Estimated by a model fitted to DFT

The nearest-neighbour configuration of As at a site normally held by Si and a single K interstitial in α-quartz SiO2 was studied in estimated HSE06, where its binding energy (positive if they attract) (As_Si(-1) + K_i(-1) → As_Si–K_i(-2)) equals 0.68 eV. Within ML-estimated HSE06, Fe substituting for Hf next to the Ti_Hf substitutional defect in monoclinic HfO2 is found to have a charge-conserving binding energy for Fe_Hf(-2) + Ti_Hf(-1) → Fe_Hf–Ti_Hf(-3) of -0.31 eV. Within ML-estimated HSE06, the S_O-W_Sc complex in bixbyite Sc2O3 is found to have a binding energy for S_O(0) + W_Sc(-2) → S_O–W_Sc(-2) of 1.28 eV. Within estimated HSE06, the first-neighbour pair formed by a single H interstitial and substitutional Nb on the In site in zinc-blende InP is found to have an equilibrium binding energy at mid-gap of 0.26 eV. Within ML-HSE06, a complex of Ba on the Ge site and an extra, interstitial Cu atom in diamond-cubic Ge is found to have a binding energy in the neutral charge state of 0.97 eV. The nearest-neighbour configuration of interstitial Na and Be occupying one Ti site in tetragonal SrTiO3 (space group I4/mcm) was studied in surrogate HSE06, where its reaction energy gain for Be_Ti(-2) + Na_i(+1) → Be_Ti–Na_i(-1) equals 0.53 eV. Within ML-estimated HSE06, the 1NN complex of the Li-on-Zr substitution with S substituting for O in m-ZrO2 is found to have a complex binding energy with E_F at the host's own trapped hole's level of 4.03 eV. Within ML-predicted HSE06, a complex of a Cl_O substitution and a Mn_i interstitial in rhombohedral perovskite LaAlO3 is found to have a binding energy (positive if they attract) (Fermi level at mid-gap) of -0.09 eV. Within estimated HSE06, a complex of phosphorus substituting for carbon and selenium in place of one silicon atom in 4H-SiC is found to have an equilibrium binding energy at the conduction band's bottom of 0.9 eV. Within ML-estimated HSE06, lanthanum on the titanium site next to silicon in place of one titanium atom in anatase TiO2 is found to have a binding energy (positive if they attract) (Fermi level at mid-gap) of 0.3 eV. Within estimated HSE06, Ga on Zr's site next to Re on Zr's site in Hf0.5Zr0.5O2 in hafnia's polar orthorhombic form, with Hf and Zr in alternate (001) planes is found to have a pair binding energy for a Fermi level at mid-gap of 0.51 eV. Within ML-estimated DFT-HSE06, a defect pair of a vanadium interstitial defect and Ti incorporated on the Al sublattice in α-Al<sub>2</sub>O<sub>3</sub> (space group No. 167) is found to have a binding energy E<sub>b</sub> (Ti<sub>Al</sub><sup>-1</sup> + vanadium<sub>i</sub><sup>-1</sup> → (Ti<sub>Al</sub>–vanadium<sub>i</sub>)<sup>-2</sup>, isolated defects minus complex) of 0.94 eV.